* CaLaAgTe₃ (No. 12): ML-r2SCAN and r2SCAN+rVV10 total (electronic + ionic) dielectric constant 16.5
* AlSI (Pca21): ML-DFT (r2SCAN) total (electronic + ionic) dielectric constant 5.95
* MgTaO₃ (No. 12): ML-r2SCANh total (electronic + ionic) dielectric constant 15.7
* Ba₃PbTi₈F₄₀ (No. 8): ML-PBE0 total (electronic + ionic) dielectric constant 12.5